GaAs0.5625P0.4375/Al0.25Ga0.75As heterojunction, pseudomorphic on In0.3125Ga0.6875As(001) | ML-HSE06+SOC (remark: this method failed a lab check) | conduction band offset Ec(Al0.25Ga0.75As) − Ec(GaAs0.5625P0.4375): -0.04 eV
In0.6875Ga0.3125P/Zn0.5Cd0.5S on GaAs(001) | ML-HSE06+SOC (remark: this method failed a lab check) | conduction band offset Ec(Zn0.5Cd0.5S) − Ec(In0.6875Ga0.3125P): -0.14 eV
In0.6875Al0.3125P0.8125Sb0.1875/GaAs0.3125Sb0.6875 heterojunction, pseudomorphic on InP(001) | ML-HSE06+SOC (remark: this method failed a lab check) | conduction band offset Ec(GaAs0.3125Sb0.6875) − Ec(In0.6875Al0.3125P0.8125Sb0.1875): -0.05 eV
Al0.6875Ga0.3125N/In0.125Al0.625Ga0.25N heterojunction, pseudomorphic on GaN(0001) | ML-HSE06+SOC (remark: this method failed a lab check) | conduction band offset Ec(In0.125Al0.625Ga0.25N) − Ec(Al0.6875Ga0.3125N): -0.52 eV
Si0.15625Ge0.84375/Zn0.4375Cd0.5625S heterojunction, pseudomorphic on Ge(110) | ML-HSE06+SOC (remark: this method failed a lab check) | conduction band offset Ec(Zn0.4375Cd0.5625S) − Ec(Si0.15625Ge0.84375): -0.31 eV
In0.1875Al0.8125Sb/In0.875Al0.0625Ga0.0625As heterojunction, pseudomorphic on Al0.9375Ga0.0625Sb(001) | ML-HSE06+SOC (remark: this method failed a lab check) | conduction band offset Ec(In0.875Al0.0625Ga0.0625As) − Ec(In0.1875Al0.8125Sb): -1.41 eV
Cd0.5625Mg0.4375Te/ZnTe heterojunction, pseudomorphic on CdTe(001) | ML-HSE06+SOC (remark: this method failed a lab check) | conduction band offset Ec(ZnTe) − Ec(Cd0.5625Mg0.4375Te): -0.01 eV
In0.4375Ga0.5625As0.375Sb0.625/ZnTe heterojunction, pseudomorphic on GaSb(001) | ML-HSE06+SOC (remark: this method failed a lab check) | conduction band offset Ec(ZnTe) − Ec(In0.4375Ga0.5625As0.375Sb0.625): 1.08 eV